zinc-blende ZnTe (100) was studied in ML-r2SCAN+rVV10, where its E_vac − E_VBM equals 5.3 eV.
Within ML-DFT (r2SCAN), SrDy2SnS5 (010) (Pnn2, #34) (remark: 4f levels left out) is found to have an E_vac − E_VBM of 5.3 eV.
Th3Mg3CdTeO12 (2-1-13) (R3, #146) was studied in ML-DFT (r2SCAN), where its E_vac − E_VBM equals 5.0 eV.
Within ML-DFT (r2SCAN), ThH2S (121) (Pmmn, #59) is found to have an E_vac − E_VBM of 5.5 eV.
Within ML-DFT (r2SCAN), olivine-type Mg2GeS4 (100) is found to have an E_vac − E_VBM of 6.9 eV.
Within ML-r2SCAN+rVV10, CsPb4LaSe6 (101) (I41/amd, #141) is found to have an E_vac − E_VBM of 4.4 eV.
NaLiBrCl (110) (I4/m, #87) was studied in ML-DFT (r2SCAN), where its E_vac − E_VBM equals 7.0 eV.
The (11-23) surface of CaFe3(CO3)4 (R3) was studied in ML-r2SCAN+U, where its E_vac − E_VBM equals 4.8 eV.